Formula, Symmetry, Theory, ΔHf [eV/atom]
KAl7Si2F30, "P-1, #2", ML-DFT (r2SCAN), -3.73
TiNi4Ir, "C2/m, #12", ML-DFT (r2SCAN), -0.31